{"compound": "Ta2Co/Si (110) Schottky contact, with interfacial Y", "method": "ML-r2SCAN with HSE06 band edges", "remark": "this method failed a lab check", "φ_Bn [eV]": 0.38}
{"compound": "YGe/4H-SiC (0001) Schottky contact", "method": "ML-r2SCAN with HSE06 band edges", "remark": "this method failed a lab check", "φ_Bn [eV]": 1.15}
{"compound": "HfNi2Si2/AlN (000-1) Schottky contact", "method": "ML-r2SCAN with HSE06 band edges", "remark": "this method failed a lab check", "φ_Bn [eV]": 2.14}
{"compound": "MgEr/Ge (111) Schottky contact", "method": "ML-r2SCAN with HSE06 band edges", "remark": "this method failed a lab check; 4f levels left out", "φ_Bn [eV]": 0.41}